Machine-learning estimates, not calculations

When diffusion of interstitial Ge in CaF2 in #225 (fluorite-type, 2- charge state) is calculated with surrogate r2SCAN, the migration barrier is 0.99 eV.

When diffusion of interstitial Co in TiO2 in #141 (anatase, neutral charge state) is calculated with ML-estimated r2SCAN, the migration barrier is 0.62 eV.

We ran ML-estimated r2SCAN on vacancy-assisted diffusion of substitutional F on Ta sites in TaN in #187 (WC-type) and found that its migration barrier is 3.61 eV.

We ran estimated r2SCAN on diffusion of interstitial Mo in WSe2 in #194 (bulk 2H, 1+ charge state) and found that its migration barrier is 1.32 eV.

We ran surrogate r2SCAN on Fe migration by the interstitial mechanism in HfZrO4 in Pc (ordered ferroelectric, charge +1) and found that its migration barrier is 1.72 eV.

We ran ML-predicted r2SCAN on diffusion of interstitial Br in Cu2O in #224 (cuprite, 1- charge state) and found that its migration barrier is 0.25 eV.

We ran ML-predicted HSE06 on vacancy-assisted diffusion of substitutional Hf on C sites in SiC in #186 (4H, 1- charge state) and found that its migration barrier is 5.04 eV.

We ran ML-HSE06 on diffusion of interstitial Be in MgO in #225 (rock-salt, neutral charge state) and found that its migration barrier is 1.84 eV.

When diffusion of interstitial Hf in Ge in #227 (diamond-cubic, 2+ charge state) is calculated with ML-predicted HSE06, the migration barrier is 1.47 eV.

When diffusion of interstitial P in BeO in #186 (wurtzite, 5+ charge state) is calculated with ML-HSE06, the migration barrier is 3.58 eV.

We ran ML-predicted HSE06 on vacancy-assisted diffusion of substitutional Ta on B sites in BAs in #216 (zinc-blende, 1+ charge state) and found that its migration barrier is 4.04 eV.

We ran ML-estimated HSE06 on W migration by the interstitial mechanism in Al2O3 in C2/m (θ-phase, charge +1) and found that its migration barrier is 0.86 eV.

We ran estimated HSE06 on vacancy-assisted diffusion of substitutional Zr on Zn sites in ZnSe in #216 (zinc-blende, neutral charge state) and found that its migration barrier is 1.63 eV.

When diffusion of interstitial Ba in HfO2 in #29 (polar orthorhombic, 2+ charge state) is calculated with ML-predicted r2SCAN, the migration barrier is 1.93 eV.

We ran ML-predicted HSE06 on Ni migration by the interstitial mechanism in MoS2 in P63/mmc (bulk 2H, charge +2) and found that its migration barrier is 1.01 eV.

We ran ML-estimated r2SCAN on N migration by the interstitial mechanism in Co in P63/mmc (hcp) and found that its migration barrier is 1.19 eV.

When diffusion of interstitial Sb in In2O3 in #206 (bixbyite, 1- charge state) is calculated with ML-r2SCAN, the migration barrier is 1.3 eV.

When diffusion of interstitial Ni in ZrO2 in #137 (tetragonal, 1+ charge state) is calculated with estimated r2SCAN, the migration barrier is 1.13 eV.

When vacancy-assisted diffusion of substitutional Mn on Sc sites in Sc2O3 in #206 (bixbyite, 3- charge state) is calculated with estimated r2SCAN, the migration barrier is 2.4 eV.

We ran ML-HSE06 on F migration by the interstitial mechanism in ZnS in F-43m (zinc-blende, charge +1) and found that its migration barrier is 1.8 eV.

We ran surrogate r2SCAN on vacancy-assisted diffusion of substitutional Si on As sites in AlAs in #216 (zinc-blende, neutral charge state) and found that its migration barrier is 2.54 eV.

We ran surrogate r2SCAN on diffusion of interstitial Cr in CdTe in #216 (zinc-blende, 3+ charge state) and found that its migration barrier is 0.92 eV.

We ran ML-predicted r2SCAN on diffusion of interstitial As in ZrSiO4 in #141 (zircon-type, 3+ charge state) and found that its migration barrier is 1.32 eV.

We ran surrogate r2SCAN on diffusion of interstitial Cr in GeO2 in #136 (rutile, 3+ charge state) and found that its migration barrier is 1.45 eV.

When vacancy-assisted diffusion of substitutional Bi on Si sites in Si in #227 (diamond-cubic, neutral charge state) is calculated with ML-predicted HSE06, the migration barrier is 1.99 eV.

We ran estimated r2SCAN on diffusion of interstitial S in TaLiO3 in #161 (rhombohedral, neutral charge state) and found that its migration barrier is 0.78 eV.

When diffusion of interstitial H in AlLaO3 in #167 (rhombohedral, 1- charge state) is calculated with surrogate HSE06, the migration barrier is 0.92 eV.

We ran ML-estimated r2SCAN on vacancy-assisted diffusion of substitutional Mg on C sites in C in #227 (diamond-cubic, 2+ charge state) and found that its migration barrier is 7.44 eV.

We ran ML-predicted HSE06 on diffusion of interstitial Pd in Si2N2O in #36 (orthorhombic, 2+ charge state) and found that its migration barrier is 0.76 eV.

When vacancy-assisted diffusion of substitutional Ga on N sites in ZrN in #225 (rock-salt) is calculated with estimated r2SCAN, the migration barrier is 3.85 eV.

We ran ML-HSE06 on diffusion of interstitial Ti in ZnGaInO4 in #10 (ordered crystalline, 1+ charge state) and found that its migration barrier is 1.01 eV.

When Nb migration by the interstitial mechanism in BN in F-43m (zinc-blende, charge 0) is calculated with ML-predicted HSE06, the migration barrier is 2.21 eV.